# Surrogate-model predictions for materials that may not exist (not simulated directly)

With ML-HSE06, we obtain for PbSeCl (C2/m) an estimated electronic band gap of 1.69 eV.
With ML-HSE06, we obtain for K3Ta2TcO8F (P4/mmm) an estimated electronic band gap of 1.99 eV.
With ML-HSE06, we obtain for Y11Nb3O24 (I4/m) an estimated electronic band gap of 4.34 eV.
Calculations on Ca2CrZrO6 (P21/c) with ML-HSE06 yield an estimated electronic band gap of 2.31 eV.